Output of a DFT surrogate for materials that may not exist (not simulated directly)

With an ML model of a dielectric-dependent hybrid with spin–orbit coupling, we obtain for the junction between SrSnO₃ and Ba₀.₅Pb₀.₅SnO₃ (substrate: PbTiO₃(001)) (remark: this method failed a lab check) an electron barrier from the first layer into the second of -0.6 eV.

With ML-r2SCAN, we obtain for Zr₀.₇₃Sn₀.₂₇O₂ glass (remark: a learned potential made the glass) a static dielectric constant of 20.

Calculations on ML SnS in contact with ZrC(100) with ML-r2SCAN+rVV10 with HSE06 band edges (remark: this method failed a lab check) yield an electron barrier of 1.2 eV.

Calculations on Dy2O2(CN2) [P-3m1] with ML-r2SCAN+rVV10 yield a hole mass of 2.7 m_e.

Calculations on Ag₃Mg₂TaO₆ [C2/m, #12] with ML-HSE06 yield a predicted band gap of 2.9 eV.

Calculations on Pd_Sn in Cu₆Zn₃Sn₃Se₄S₈ [Cm, #8] with ML-r2SCAN with HSE06 band edges (remark: further charges may be stable) yield a transition level above valence band (0/-1) of 0.4 eV.

With ML-HSE06, we obtain for LaGdCu₂O₄ [P6₃/mmc, #194] a predicted band gap of 3.9 eV.

With ML-r2SCAN with HSE06's shift, we obtain for Si₀.₆₄Ca₀.₁₅Sr₀.₁₁B₀.₁OxNy glass (N/(N+O) = 0.28) (remark: a learned potential made the glass; this method failed a lab check) a predicted Tauc gap of 5.4 eV.

Calculations on Na2Li4Zn3N4 [P1] with ML-r2SCAN yield a formation energy of -0.3 eV/atom.

Calculations on a (0 0 1) slab of Np₂Sc₄Nb₃N₇ [Pmn2₁, #31] with ML-RPBE yield an adsorption energy of Cl by RPBE of -2.3 eV.

Calculations on CsLi₂BaCl₅ [P4/mmm, #123] with ML-r2SCAN+rVV10 yield a hole mass of 2.2 m_e.

Calculations on TlFePdPtO₇ [P1̄, #2] with ML-r2SCAN+U yield a static dielectric constant of 19.